| Compound | Symmetry | Method | Enthalpy of formation [eV atom⁻¹] |
|---|---|---|---|
| Al₁₅Fe₂IrRh₁₂ | C2/m, no. 12 | ML-DFT (r2SCAN) | -0.97 |
| TiNbAl5Si | P4/mmm | ML-DFT (r2SCAN) | -0.37 |
| SrMgZnSn | R3m, no. 160 | ML-DFT (r2SCAN) | -0.38 |
| Cs₃Na₇Bi₄ | C2/m, no. 12 | ML-r2SCAN+rVV10 | -0.49 |
| V2ZnSi3 | C2 | ML-DFT (r2SCAN) | -0.31 |
| NdPd3Ga2 | P6/mmm | ML-DFT (r2SCAN) | -0.84 |
| Sc₈Al | I4/mmm, no. 139 | ML-DFT (r2SCAN) | -0.04 |
| Mg14SnTe16 | Cm | ML-r2SCAN+rVV10 | -0.91 |